Estimated by a model fitted to DFT

When a complex of a vanadium-for-silicon substitution and an arsenic-for-carbon substitution in 4H-silicon carbide is calculated with surrogate HSE, the binding energy of the complex (> 0 is attractive) for (As_C-vanadium_Si)^{×} from As_C^{•} + vanadium_Si′ is 1.19 eV. We ran ML-estimated r2SCAN on Zn on the Ti site paired with a Ti vacancy [-6] in TiO2 [I41/amd] (anatase) and found that its long-range migration barrier is 2.03 eV. When a nearest-neighbor pair of an O vacancy and an Ag_Hf substitution in HfZrO4 [Pc] (an ordered alloy) is calculated with ML-predicted HSE06 (remark: shallow levels aren't counted), the transition level below conduction band (-1/-3) is 1.22 eV. We ran ML-predicted HSE06 on the nearest-neighbour configuration of substitutional Hf on the Al site and the Ti-on-La substitution in rhombohedral LaAlO3 (remark: shallow levels aren't counted) and found that its +1/0 thermodynamic level (from VBM) is 4.3 eV. When a complex of Fe at a site normally held by Hf and the Ti-on-Hf substitution at nearest-neighbour separation in ferroelectric orthorhombic HfO2 is calculated with ML-HSE06, the fixed-charge binding energy for Fe_Hf(+1) + Ti_Hf(0) → Fe_Hf–Ti_Hf(+1) is 0.11 eV. When the nearest-neighbour pair of one Ge atom in place of a host Al atom and substitutional Li on the Al site in alpha-Al2O3 is calculated with estimated HSE06 (remark: shallow levels aren't counted), the transition level above valence band (-1/-3) is 6.52 eV. When the 1NN complex of Cu substituting for Ga with the As-on-Ga substitution in zinc-blende GaP [F-43m] is calculated with estimated HSE06, the binding energy (attraction positive) for As_Ga(+2) + Cu_Ga(-2) → As_Ga–Cu_Ga(0) is 1.43 eV. We ran ML-estimated r2SCAN on Cu_N bound to a nearest-neighbour N vacancy in TaN [P-6m2] (WC-type) and found that its migration barrier is 4.59 eV. When iron on the yttrium site next to lanthanum in place of one yttrium atom in bixbyite Y2O3 is calculated with ML-HSE06, the complex binding energy for total charge -1 is 0.23 eV. We ran surrogate r2SCAN on In migration by the interstitial mechanism in BeO [P63mc] (wurtzite, charge +3) and found that its migration barrier is 1.8 eV. When an extra, interstitial Cu atom beside a Li atom occupying a La site in hexagonal La2O3 [P-3m1] is calculated with surrogate HSE06, the complex binding energy, Li_La(-1) + Cu_i(+2) → Li_La–Cu_i(+1) is 1.64 eV. We ran ML-estimated HSE06 on substitutional Ti on the B sublattice next to a H_i interstitial in cubic BAs [F-43m] (remark: shallow levels aren't counted) and found that its transition level above valence band (0/-1) is 1.77 eV.